Estimated by a model fitted to DFT

fcc elemental silver (space group Fm-3m, cubic), vacancy-assisted diffusion of substitutional phosphorus on silver sites
functional: surrogate r2SCAN meta-GGA
migration barrier: 0.54 eV

monoclinic zirconium oxide (space group P21/c, monoclinic), Re_{i} migration, q=+4
functional: ML-predicted HSE06 hybrid DFT
migration barrier: 2.63 eV